Machine-learning estimates for known or invented materials

At the ML-r2SCAN+rVV10 level, CuI in bilayer form (remark: this method failed a lab check) shows a work of separation of 0.255 J/m².

According to ML-r2SCAN+rVV10, InS in bilayer form (remark: this method failed a lab check) has a work of separation of 0.244 J/m².

According to ML-r2SCAN+rVV10, (IO)2SO4 in bilayer form (remark: this method failed a lab check) has a work of separation of 0.266 J/m².

According to ML-r2SCAN+rVV10, Te3ISe8 in bilayer form (remark: this method failed a lab check) has a work of separation of 0.317 J/m².

At the ML-r2SCAN+rVV10 level, BaPTe3 in bilayer form (remark: this method failed a lab check) shows a work of separation of 0.284 J/m².

At the ML-r2SCAN+rVV10 level, bilayer MnSe (remark: this method failed a lab check) shows a work of separation of 0.350 J/m².

At the ML-r2SCAN+rVV10 level, CdIn2S4 in bilayer form (remark: this method failed a lab check) shows a work of separation of 0.435 J/m².

According to ML-r2SCAN+rVV10, TaS3 in bilayer form (remark: this method failed a lab check) has a work of separation of 0.345 J/m².

According to ML-r2SCAN+rVV10, Sc2SbSe2 in bilayer form (remark: this method failed a lab check) has a work of separation of 0.352 J/m².

At the ML-r2SCAN+rVV10 level, As4Te3Se3 in bilayer form (remark: this method failed a lab check) shows a work of separation of 0.332 J/m².

According to ML-r2SCAN+rVV10, Sr(ONa)2(Na2O) in bilayer form (remark: this method failed a lab check) has a work of separation of 0.396 J/m².

At the ML-r2SCAN+rVV10 level, PtTeSe in bilayer form (remark: this method failed a lab check) shows a work of separation of 0.387 J/m².

According to ML-r2SCAN+rVV10, TaS2Te2 in bilayer form (remark: this method failed a lab check) has a work of separation of 0.309 J/m².

According to ML-r2SCAN+rVV10, CdCl2 in bilayer form (remark: this method failed a lab check) has a work of separation of 0.181 J/m².

At the ML-r2SCAN+rVV10 level, TaSe2I2 in bilayer form (remark: this method failed a lab check) shows a work of separation of 0.233 J/m².

At the ML-r2SCAN+rVV10 level, BiSe2O5(OH) in bilayer form (remark: this method failed a lab check) shows a work of separation of 0.300 J/m².

According to ML-r2SCAN+rVV10, Ti5Se2Te4 in bilayer form (remark: this method failed a lab check) has a work of separation of 0.372 J/m².

At the ML-r2SCAN+rVV10 level, two-layer MgBr2 (bulk space group 164) (remark: this method failed a lab check) shows a work of separation of 0.175 J/m².

According to ML-r2SCAN+rVV10, bilayer CrB2Se6 (remark: this method failed a lab check) has a work of separation of 0.321 J/m².

According to ML-r2SCAN+rVV10, TaPt2Ni3 in bilayer form (remark: this method failed a lab check) has a work of separation of 0.416 J/m².

At the ML-r2SCAN+rVV10 level, Sb2Te2O in bilayer form (remark: this method failed a lab check) shows a work of separation of 0.322 J/m².

According to ML-r2SCAN+rVV10, MgGa2Se4 in bilayer form (remark: this method failed a lab check) has a work of separation of 0.246 J/m².

According to ML-r2SCAN+rVV10, Cu3Se2O6Cl2 in bilayer form (remark: this method failed a lab check) has a work of separation of 0.270 J/m².

According to ML-r2SCAN+rVV10, bilayer WS2 (remark: this method failed a lab check) has a work of separation of 0.344 J/m².

According to ML-r2SCAN+rVV10, AsSe3 in bilayer form (remark: this method failed a lab check) has a work of separation of 0.273 J/m².

According to ML-r2SCAN+rVV10, GaBr3 in bilayer form (remark: this method failed a lab check) has a work of separation of 0.170 J/m².

According to ML-r2SCAN+rVV10, Bi3Te4 in bilayer form (remark: this method failed a lab check) has a work of separation of 0.332 J/m².

According to ML-r2SCAN+rVV10, bilayer ZnAs2O4 (remark: this method failed a lab check) has a work of separation of 0.353 J/m².

According to ML-r2SCAN+rVV10, bilayer Ta2PtS7 (remark: this method failed a lab check) has a work of separation of 0.319 J/m².

At the ML-r2SCAN+rVV10 level, SnBr4O12 in bilayer form (remark: this method failed a lab check) shows a work of separation of 0.456 J/m².

At the ML-r2SCAN+rVV10 level, bilayer SnPS3 (remark: this method failed a lab check) shows a work of separation of 0.241 J/m².

According to ML-r2SCAN+rVV10, Ni(OH)2(H2O) in bilayer form (remark: this method failed a lab check) has a work of separation of 0.717 J/m².